Machine-learning estimates, not calculations

argutite (GeO2), nearest-neighbour configuration of substitutional S on the O site and a vacancy on the O sublattice / ML-HSE06 / pair binding energy at total charge +4: -0.18 eV
β-Ga2O3, Nb_Ga substitutional defect paired with an interstitial Li atom at nearest-neighbour distance / ML-predicted HSE06 / binding energy (positive if they attract) (between neutral defects): 0.1 eV
β-SiC, complex of the O-on-C substitution and a single F atom replacing Si at nearest-neighbour separation / ML-HSE06 / energy lowering upon pairing, F_Si(-1) + O_C(+1) → F_Si–O_C(0): 4.01 eV
rutile TiO2 [P42/mnm], Si on O's site next to interstitial Mn / estimated HSE06 / pair binding energy for a Fermi level at mid-gap: -0.43 eV
zinc-blende GaP, Ca on Ga's site next to interstitial Cl / ML-HSE06 / fixed-charge binding energy (q = -1): 0.44 eV
ZnTe [F-43m], vacancy-assisted Mn on Zn sites (with V_Zn) with charge +1, zinc-blende / estimated r2SCAN / migration energy: 1.56 eV
hexagonal BN, extra, interstitial Na atom beside Al on the B site / ML-estimated HSE06 (remark: shallow levels aren't counted) / +1/-1 level, VBM-referenced: 3.85 eV
monoclinic HfO2 [P21/c], complex of the Sn_Hf substitutional defect and N occupying one O site at nearest-neighbour separation / ML-predicted HSE06 / fixed-charge binding energy for N_O(+3) + Sn_Hf(0) → N_O–Sn_Hf(+3): 0.59 eV
diamond cubic Si [Fd-3m], Pd-on-Si substitution next to substitutional Au on the Si site / ML-estimated HSE06 (remark: shallow levels aren't counted) / (0/-1) level measured from the valence band maximum: 0.6 eV
theta-Al2O3, single Sr atom replacing Al as a nearest neighbour of Cl at a site normally held by O / estimated HSE06 / binding energy (attraction positive) for Cl_O(+1) + Sr_Al(-1) → Cl_O–Sr_Al(0): 1.09 eV
hexagonal GaN, manganese replacing a gallium atom beside copper on the gallium site / ML-predicted HSE06 (remark: shallow levels aren't counted) / thermodynamic charge transition level (+1/0) from the valence band: 0.66 eV
zinc-blende ZnSe, interstitially diffusing Zr in the 0 charge state / ML-predicted HSE06 / migration energy: 1.21 eV
bulk 2H-WSe2, complex of a Lu_W substitution and the Se vacancy / ML-HSE06 / energy lowering upon pairing, Lu_W(-1) + v_Se(0) → Lu_W–v_Se(-1): 0.61 eV
alpha-quartz SiO2 [P3221], complex of Na replacing a Si atom and a Na atom at an interstitial site / ML-predicted HSE06 (remark: shallow levels aren't counted) / transition level above valence band (+2/+1): 0.43 eV
HfSiO4 [I41/amd], Mn on interstitial sites [0], zircon-type / ML-estimated r2SCAN / migration energy: 0.63 eV
ceria (CeO2) [Fm-3m], scandium atom occupying a cerium site next to a lithium atom at an interstitial site / ML-HSE06 / binding energy (positive if they attract) (Sc_Ce(-1) + Li_i(+1) → Sc_Ce–Li_i(0)): 0.62 eV
zinc-blende InP [F-43m], nearest-neighbour configuration of Ga on the P sublattice and a single Cu interstitial / estimated HSE06 / pair binding energy for a Fermi level at mid-gap: 0.55 eV
Cu2O [Pn-3m], Zn on Cu's site next to interstitial Mn / ML-predicted HSE06 / Fermi-level-dependent binding energy at the conduction band's bottom: 0.81 eV
germanium, In at a site normally held by Ge next to a single Al atom replacing Ge / ML-estimated HSE06 / binding energy with pair and constituents neutral: -0.12 eV
zircon, ZrSiO4, Cu_i-H_i complex / ML-estimated HSE06 / binding energy in the neutral charge state: 3.18 eV
SiGe, ordered as zinc blende (the real alloy is random), nitrogen replacing a germanium atom next to a tin atom occupying a germanium site / estimated HSE06 / energy released by the reaction N_Ge(-1) + Sn_Ge(0) → N_Ge–Sn_Ge(-1): 0.28 eV
In2O3 [Ia-3], interstitial Si diffusion, bixbyite, charge +2 / ML-r2SCAN / long-range migration barrier: 1.63 eV
cubic BAs, one Zn atom in place of a host B atom and a vacant As site side by side / ML-HSE06 (remark: shallow levels aren't counted) / depth of the 0/-1 level below the CBM: 0.72 eV
ZB GaAs, Fe on the Ga sublattice in the first coordination shell of O on the As sublattice / ML-predicted HSE06 (remark: shallow levels aren't counted) / energy of the 0/-2 transition above the valence band top: 1.3 eV
tetragonal ZrO2, As(O) diffusing via V(O) with charge +3 / ML-r2SCAN / kinetic barrier to long-range diffusion: 2.09 eV
InGaZnO4 [P2/m], complex of Ag replacing an In atom and Li replacing a Ga atom, an ordered alloy / ML-estimated HSE06 / energy gain upon Ag_In(-1) + Li_Ga(-2) → Ag_In–Li_Ga(-3): -0.37 eV
beta-Si3N4, O on N's site next to Y on Si's site / ML-HSE06 / complex binding energy, O_N(-3) + Y_Si(-1) → O_N–Y_Si(-4): -0.59 eV
ZrN [Fm-3m], vacancy-assisted Ru on N sites (with V_N), rock-salt / ML-estimated r2SCAN / diffusion barrier: 3.86 eV
SnO [P4/nmm], interstitial Cr carrying total charge +3, tetragonal / surrogate r2SCAN / energy barrier for diffusion (excluding formation): 1.05 eV
HfZrO4 [Pc], first-neighbour pair formed by N at an interstitial site and a single Zr atom replacing Hf, an ordered alloy / ML-estimated HSE06 / Fermi-level-dependent binding energy at the host's own trapped hole's level: -0.59 eV
C [Fd-3m], substitutional boron on the carbon sublattice paired with interstitial fluorine / surrogate HSE06 / pair binding energy (B_C(-1) + F_i(-1) + h⁺ → B_C–F_i(-1)): 0.28 eV
GaSb-I, Te on the Sb sublattice as a nearest neighbour of one Ge atom in place of a host Ga atom / ML-predicted HSE06 / binding energy for Ge_Ga(+1) + Te_Sb(+1) + 2 e⁻ → Ge_Ga–Te_Sb(0): 0.09 eV